At the ML-r2SCAN+rVV10 and r2SCAN level, KLiAgSbS₄ in P3₁ shows a highest piezoelectric d constant for shear deformation of 15.4 pC/N.
According to ML-r²SCAN, Cu₃NbSe₂Te₂ in Cmm2 has a highest piezoelectric d constant for shear deformation of 5.9 pC/N.
According to ML-r²SCAN, Ti₃Pd₄Bi₂Sb₂ in I-42m has a highest piezoelectric d constant for shear deformation of 5.7 pC/N.
At the ML-PBEsol+U level, NiMoTeO₆ in P4₂nm shows a highest piezoelectric d constant for shear deformation of 11.1 pC/N.
At the ML-r²SCAN level, FSnS in Pca2₁ shows a highest piezoelectric d constant for shear deformation of 28.2 pC/N.
At the ML-r²SCAN level, ScBS₃ in Pna2₁ shows a highest piezoelectric d constant for shear deformation of 6.1 pC/N.
At the ML-r2SCAN+rVV10 and r2SCAN level, TlAgB₄SeS₇ in Cc shows a highest piezoelectric d constant for shear deformation of 12.8 pC/N.
According to ML-r²SCAN, BaSnSi₃O₉ in R3m has a highest piezoelectric d constant for shear deformation of 2.44 pC/N.
At the ML-r²SCAN level, Ag2BeSiSe4 in I-4 shows a highest piezoelectric d constant for shear deformation of 15.0 pC/N.
According to ML-r2SCAN+U and HSE06, Ni₃Gd₇O₁₃I in F-43c has a highest piezoelectric d constant for shear deformation of 17.5 pC/N.
According to ML-r²SCAN, Y₂Zn₂In₄PN₉ in I-4 has a highest piezoelectric d constant for shear deformation of 13.7 pC/N.
According to ML-r²SCAN, Ca₂LaInO₅ in Cmc2₁ has a highest piezoelectric d constant for shear deformation of 16.3 pC/N.
At the ML-r2SCAN+rVV10 and r2SCAN level, AuRbSeS in Cc shows a highest piezoelectric d constant for shear deformation of 13.0 pC/N.
According to ML-r²SCAN, Ag₂ZnSiTe₂Se₂ in C2 has a highest piezoelectric d constant for shear deformation of 9.5 pC/N.
At the ML-r²SCAN level, BeCdSi₂Sb₄ in I-4 shows a highest piezoelectric d constant for shear deformation of 2.38 pC/N.
At the ML-r²SCAN level, HgCdSi₂As₄ in I-4 shows a highest piezoelectric d constant for shear deformation of 4.1 pC/N.
At the ML-r²SCAN level, Ba₂ClF₃ in P2₁3 shows a highest piezoelectric d constant for shear deformation of 9.2 pC/N.
At the ML-r²SCAN level, Ra2Si5N8 in Pmn21 shows a highest piezoelectric d constant for shear deformation of 1.39 pC/N.
According to ML-r²SCAN, CdSnAsP in I2₁2₁2₁ has a highest piezoelectric d constant for shear deformation of 2.08 pC/N.
At the ML-r2SCAN+rVV10 and r2SCAN level, BaPrSn₂S₆ in Pmc2₁ shows a highest piezoelectric d constant for shear deformation of 10.0 pC/N.
According to ML-r²SCAN, BaZn₂(BO₃)₂ in P2₁2₁2₁ has a highest piezoelectric d constant for shear deformation of 9.1 pC/N.
At the ML-r²SCAN level, La₂YB₄N₇ in P1 shows a highest piezoelectric d constant for shear deformation of 12.3 pC/N.
At the ML-r²SCAN level, La₃Si₂O₇I₃ in P2₁ shows a highest piezoelectric d constant for shear deformation of 6.9 pC/N.
At the ML-r2SCAN+U and HSE06 level, Ca₂FeCoO₇ in Cm shows a highest piezoelectric d constant for shear deformation of 13.9 pC/N.
According to ML-r²SCAN, Co₂BaGeS₄ in Pmn2₁ has a highest piezoelectric d constant for shear deformation of 10.0 pC/N.
At the ML-r²SCAN level, Mg₈Al₇GaSi₈N₂₄ in Cc shows a highest piezoelectric d constant for shear deformation of 4.8 pC/N.
At the ML-r2SCAN+rVV10 and r2SCAN level, Ag2Ga2Te3Se in C2 shows a highest piezoelectric d constant for shear deformation of 6.7 pC/N.
According to ML-r²SCAN, LaGeSbO6 in P312 has a highest piezoelectric d constant for shear deformation of 4.7 pC/N.
According to ML-r2SCAN+U and HSE06, Li8MnO6 in P63cm has a highest piezoelectric d constant for shear deformation of 1.18 pC/N.
According to ML-r2SCAN+U and HSE06, Li₈ZnO₆ in P6₃cm has a highest piezoelectric d constant for shear deformation of 1.54 pC/N.
At the ML-r²SCAN level, Al₃GaP₄ in P-43m shows a highest piezoelectric d constant for shear deformation of 0.64 pC/N.
At the ML-r2SCAN+U and HSE06 level, CoCrSbO₆ in P4₂nm shows a highest piezoelectric d constant for shear deformation of 2.11 pC/N.